Surrogate-model predictions

β-Si3N4, P(i)^0 by ML-predicted r2SCAN -> migration barrier 0.61 eV
YOF (R-3m), migration of interstitial silicon, rhombohedral, charge 0 by ML-predicted r2SCAN -> migration barrier 1.32 eV
BeO (P63mc), O-site Cl with an adjacent O vacancy with charge +3, wurtzite by ML-predicted r2SCAN -> migration enthalpy 2.62 eV
Al2O3 (R-3c), Al-site Sr with an adjacent Al vacancy, q = -4, corundum by ML-predicted r2SCAN -> migration barrier 2.68 eV
polar orthorhombic HfO2, interstitial Te carrying total charge -2 by surrogate HSE06 -> migration barrier 1.22 eV
CoSi2, Ca_Si–V_Si complex, fluorite-type by ML-predicted r2SCAN -> hopping barrier for long-range diffusion 2.27 eV
Sc2O3, B in interstitial configuration, q = -1, bixbyite by estimated r2SCAN -> migration barrier 1.74 eV
zircon, ZrSiO4, Br substituting O and migrating via a O vacancy, q = +1 by ML-r2SCAN -> migration energy 4.14 eV
monoclinic ZrO2, W_int^+4 by surrogate r2SCAN -> migration energy 2.51 eV
Ge (Fd-3m), -2 state of Ag on the Ge site paired with a Ge vacancy, diamond-cubic by ML-estimated HSE06 -> diffusion barrier 1.18 eV
zinc-blende ZnS, Sb(i)^0 by estimated r2SCAN -> rate-limiting migration barrier 0.63 eV
CdTe (F-43m), interstitial Zr diffusion, zinc-blende, charge +2 by ML-r2SCAN -> migration energy 1.24 eV
Y3Al5O12 (Ia-3d), O-site S with an adjacent O vacancy in charge state 0, garnet by ML-r2SCAN -> migration energy 3.65 eV
SiC, Y_Si–V_Si complex, q = -2, 4H by ML-HSE06 -> migration energy 3.75 eV
hexagonal La2O3, diffusing Ta interstitials with charge +3 by surrogate r2SCAN -> energy barrier for diffusion (excluding formation) 1.81 eV
SiO2, +1 state of I in interstitial configuration, α-quartz by ML-estimated r2SCAN -> migration barrier 0.54 eV
HfSiO4 (I41/amd), interstitial Zn with charge +1, zircon-type by ML-estimated HSE06 -> rate-limiting migration barrier 0.21 eV
ZnO (P63mc), interstitially diffusing Ti in charge state +2, wurtzite by ML-estimated r2SCAN -> migration barrier 1.06 eV
TiO2 (I41/amd), interstitial Mo diffusion, anatase, charge +6 by ML-estimated HSE06 -> migration barrier 2.31 eV
zinc-blende ZnSe, Sr_Zn–V_Zn complex in charge state -2 by surrogate HSE06 -> migration barrier 1.79 eV